# Learned estimates of DFT results for materials that may not exist (not simulated directly)

With ML-r2SCAN meta-GGA, we obtain for CdH2Se2O8 (P2_1/c) a predicted Eg of 3.7 eV.

Calculations on the LiGeTe2(01-111) surface (R-3m) with ML-r2SCAN+rVV10 yield an E_surf of 0.4 J/m2.

Calculations on SrCdO2 (Pnma) with ML-r2SCAN+rVV10 yield a formation energy from the elements of -2.2 eV/atom.

Calculations on K2MgHfS4 (P2/m) with ML-HSE06 hybrid DFT yield a predicted Eg of 2.3 eV.

With ML-r2SCAN meta-GGA, we obtain for Ag2Cd5O5 (C2/m) a bulk elastic modulus of 109 GPa.

With ML-r2SCAN+rVV10, we obtain for a film of hexagonal Nb4AlC3 (0001) on cubic MgAl2O4 (110) (remark: this method failed a lab check) a work per unit area to separate the interface into two free surfaces of 1.9 J/m2.

With ML-r2SCANh, we obtain for TiGeIrO6 (P1) (remark: without LO-TO splitting) a highest-frequency Γ mode without LO–TO splitting of 798 cm^-1.

With ML-r2SCAN meta-GGA, we obtain for InVSe2 (P-6m2) a resistivity ρ at 300 K of 95 μΩ-cm.

Calculations on interstitial F in BaThF6 (R-3m) with ML-r2SCAN with HSE06 band edges (remark: further charges may be stable) yield a transition level ε(0/-1) measured from the VBM of 2.0 eV.

With ML-r2SCAN meta-GGA, we obtain for Ga2GeSe4 (P-3m1) a predicted Eg of 0.6 eV.

With ML-r2SCAN+rVV10, we obtain for Tl3CeAs2S6 (C2/m) a predicted Eg of 0.3 eV.

Calculations on the Ba3SbAs(100) surface (Pnma) with ML-r2SCAN meta-GGA yield an E_surf of 0.5 J/m2.

Calculations on Al2SeF4 (P2/m) with ML-r2SCAN meta-GGA yield a r2SCAN high-frequency relative permittivity of 2.8.

Calculations on amorphous 64.9BaO·29.7Bi2O3·5.4Y2O3 with ML-r2SCAN+rVV10 (remark: a learned potential made the glass) yield a mass per unit volume of 6.5 g/cm3.

With ML-r2SCAN meta-GGA, we obtain for RuMo on top of SiO2 (remark: a learned potential made the glass; this method failed a lab check) an effective metal work function of 4.1 eV.

With ML-r2SCAN+U, we obtain for Ni3TeO6 (Ia-3) a mh* of 7 m_0.

With ML-r2SCAN meta-GGA, we obtain for Ba3Zr2TiO9 (P-3m1) (remark: without LO-TO splitting) a highest-frequency Γ mode without LO–TO splitting of 784 cm^-1.

Calculations on a neutral Se vacancy defect (Vac_{Se}) in ordered Mg0.2Cd0.8Se (P3m1) (in the selenium-rich limit) with ML-r2SCAN+rVV10 yield a defect formation energy of 2.8 eV.

Calculations on Ga2GeSe (I-42d) with ML-r2SCAN meta-GGA yield an average linear thermal expansion coefficient at 300 K of 9 ppm/K.

Calculations on Bi(0001) on Hf-ended SrHfO3(101) (orthorhombic perovskite structure) with ML-r2SCAN+rVV10 (remark: this method failed a lab check) yield a reversible work per unit area to separate the interface into two free surfaces of 0.5 J/m2.

With an ML model of a dielectric-dependent hybrid with spin–orbit coupling, we obtain for the BaZr0.25Ti0.75O3–PbSn0.5Ti0.5O3 heterointerface, coherently strained to (001)-oriented SrTiO3 (remark: this method failed a lab check) an electron barrier from BaZr0.25Ti0.75O3 into PbSn0.5Ti0.5O3 of 0.5 eV.

With ML-HSE06 hybrid DFT, we obtain for Li2Ni31O32 (R-3m) an ε_inf of 4.9.

With ML-r2SCAN+rVV10 with HSE06 band edges, we obtain for cubic SiGe (110) on top of zinc-blende ZnTe (110) a hole barrier from SiGe into ZnTe of 0.9 eV.

Calculations on the HfAl3/CdZnTe2 (001) contact with ML-r2SCAN with HSE06 band edges (remark: this method failed a lab check) yield a barrier height ΦBn of 0.6 eV.

With ML-r2SCAN with HSE06 band edges, we obtain for the ScNi2/InAlAs2 (001) contact (remark: this method failed a lab check) a barrier height ΦBn of 0.3 eV.

With ML-r2SCAN meta-GGA, we obtain for the ordered In0.75Al0.25P(100) surface (P-43m) an E_surf of 1.0 J/m2.

Calculations on VCo3Ir9Ru3 (Cmme) with ML-r2SCAN meta-GGA yield a Drude plasma energy ħΩ_p of 3.9 eV.

With ML-r2SCAN+rVV10, we obtain for C12H10Br2Se2 (P2_1) a predicted Eg of 2.7 eV.

With ML-HSE06 hybrid DFT, we obtain for BeS4O13 (C2/c) an ε_inf of 2.3.

Calculations on cubic BaMoO3 (111)/cubic BaO (100) with ML-r2SCAN+rVV10 with HSE06 band edges (remark: this method failed a lab check) yield a barrier height ΦBn of 0.2 eV.

With ML-r2SCAN+rVV10 with HSE06 band edges, we obtain for Y (0001) on a MgO (110) (rock salt structure) substrate a barrier height ΦBn of 2.1 eV.

With ML-r2SCAN+rVV10, we obtain for amorphous Al0.58La0.42O1.225N0.183 (remark: a learned potential made the glass) an energy of formation of -3.2 eV/atom.